{"formula": "K2Ac2Be3HgTe8", "sg": "Pnma", "xc": "ML-HSE06", "estimated E_gap [eV]": 1.8}
{"formula": "Zn₃MgTe₄", "sg": "Pm, #6", "xc": "ML-G0W0 with spin-orbit coupling", "estimated E_gap [eV]": 2.6}